intermetallic W$_{2}$Hf(114) (I4/mmm) by ML-RPBE -> OH adsorption energy (RPBE) -1.74 eV
intermetallic Sr$_{4}$Ca$_{3}$Pd$_{2}$(20-1) (C2/m) by ML-DFT-r2SCAN -> r2SCAN-calculated nitrogen adsorption energy ΔE_N -1.18 eV
Li$_{2}$Hf$_{3}$MgAs$_{3}$N$_{3}$(01-13) (P-3m1) by ML-RPBE -> ΔE_O (RPBE) -0.69 eV
intermetallic Hf$_{2}$IrPt$_{3}$(102) (Fmm2) by an ML model of the study of adsorption in HSE06 (starting from r²SCAN's structures) -> HSE06-calculated hydrogen adsorption energy ΔE_H -0.90 eV
intermetallic Pd$_{2}$NiCa$_{3}$(112) (Fmm2) by ML-RPBE -> ΔE_H (RPBE) -0.60 eV
zirconium antimonide (Zr$_{3}$Sb$_{2}$) (P4/nmm), (001) slab by an ML model of the study of adsorption in HSE06 (starting from r²SCAN's structures) -> ΔE$_{ads}$(CO) at the HSE06 level -0.86 eV
SnSbTe$_{2}$(013) (Pnma) by an ML model of the study of adsorption in HSE06 (starting from r²SCAN+rVV10's structures) -> HSE06-calculated oxygen adsorption energy ΔE_O 1.21 eV
magnesium palladium silicide (MgPd$_{2}$Si) (I4/mmm), (103) slab by ML-RPBE -> ΔE_C (RPBE) 3.37 eV
magnesium scandium oxide (MgSc$_{5}$O$_{8}$) (R-3m), (01-11) slab by ML-DFT-r2SCAN -> r2SCAN-calculated hydrogen adsorption energy ΔE_H -0.95 eV
Ac$_{5}$GeTe$_{4}$(310) (I4/m) by ML-DFT-r2SCAN -> r2SCAN-calculated hydrogen adsorption energy ΔE_H -0.13 eV
silver aluminum telluride (AgAl$_{5}$Te$_{8}$) (C2), (001) slab by an ML model of the study of adsorption in HSE06+D4 (starting from r²SCAN+rVV10's structures) -> E$_{ads}$(S) from HSE06+D4 -0.08 eV
lanthanum tin telluride (La$_{6}$SnTe$_{5}$) (C2/m), (100) slab by ML-RPBE -> ΔE_H (RPBE) 0.07 eV
Hf3AlO2 (Immm), (112) surface by an ML model of the study of adsorption in HSE06 (starting from r²SCAN's structures) -> ΔE$_{ads}$(H$_{2}$O) at the HSE06 level -0.91 eV
Hf$_{4}$Ti$_{4}$Al$_{22}$SiAg(102) (P4/mmm) by an ML model of the study of adsorption in HSE06 (starting from r²SCAN's structures) -> HSE06-calculated oxygen adsorption energy ΔE_O -2.11 eV
Cu2AuGa3 (P42mc), (111) surface by an ML model of the study of adsorption in HSE06 (starting from r²SCAN's structures) -> ΔE$_{ads}$(CO) at the HSE06 level -0.41 eV
KIrHCl$_{6}$(021) (P1) by an ML model of the study of adsorption in HSE06+D4 (starting from r²SCAN+rVV10's structures) -> E$_{ads}$ of CO (HSE06+D4) -0.69 eV
iridium disulphide (IrS$_{2}$) (Pa-3), (111) slab by ML-BEEF-vdW, on RPBE's structures -> BEEF-vdW hydrogen adsorption energy E$_{ads}$ -0.51 eV
Ti$_{5}$SiSb$_{2}$(110) (I4/mcm) by ML-RPBE -> CO adsorption energy (RPBE) -2.62 eV
TiCrB4 (P63mc), (10-10) surface by an ML model of the study of adsorption in HSE06+D4 (starting from r²SCAN's structures) -> E$_{ads}$(S) from HSE06+D4 -2.76 eV
yttrium scandium bismuth selenide (Y$_{6}$ScBiSe$_{7}$) (P4mm), (203) slab by an ML model of the study of adsorption in HSE06+D4 (starting from r²SCAN+rVV10's structures) -> E$_{ads}$(S) from HSE06+D4 -1.57 eV
intermetallic Mo$_{2}$Ni$_{3}$Zn(10-10) (P6$_{3}$/mmc) by ML-DFT-r2SCAN -> r2SCAN-calculated fluorine adsorption energy ΔE_F -1.54 eV
silver zinc oxide (Ag$_{6}$ZnO$_{8}$) (Fm-3m), (111) slab by ML-RPBE -> ΔE_O (RPBE) 2.94 eV
intermetallic Rh$_{31}$Zn(100) (Pm-3m) by ML-DFT-r2SCAN -> r2SCAN-calculated oxygen adsorption energy ΔE_O 0.02 eV
Sr$_{6}$Li$_{2}$La$_{4}$Mg$_{2}$Cu$_{3}$Ag$_{3}$(11-20) (R3m) by an ML model of the study of adsorption in HSE06+D4 (starting from r²SCAN's structures) -> E$_{ads}$(N) from HSE06+D4 -2.17 eV
YZr4N4 (C2/m), (010) surface by ML-RPBE -> CO adsorption energy (RPBE) -2.99 eV
lithium mercury selenide (LiHg$_{2}$Se$_{4}$) (R-3m), (0001) slab by ML-RPBE -> COOH adsorption energy (RPBE) 0.23 eV
iron ruthenium sulfide (Fe$_{3}$RuS$_{8}$) (R-3), (3-1-21) slab by ML-DFT-r2SCAN -> r2SCAN-calculated hydrogen adsorption energy ΔE_H -0.48 eV
intermetallic Ta$_{2}$W(001) (I4/mmm) by ML-DFT-r2SCAN -> r2SCAN-calculated fluorine adsorption energy ΔE_F -2.20 eV
gallium chromium nitride (GaCr$_{4}$N$_{3}$) (P6$_{3}$/mmc), (10-11) slab by ML-RPBE -> ΔE_H (RPBE) -0.44 eV
calcium platinum telluride (CaPt$_{2}$Te) (Pnma), (101) slab by ML-DFT-r2SCAN -> r2SCAN-calculated hydrogen adsorption energy ΔE_H -0.53 eV
yttrium platinum silicide (Y$_{2}$Pt$_{3}$Si) (P2$_{1}$/m), (010) slab by ML-DFT-r2SCAN -> H$_{2}$O adsorption energy using the regularized-restored SCAN (r²SCAN) functional -1.02 eV
Nb7Cu4Si3 (Cmmm), (201) surface by ML-RPBE -> ΔE_H (RPBE) -0.96 eV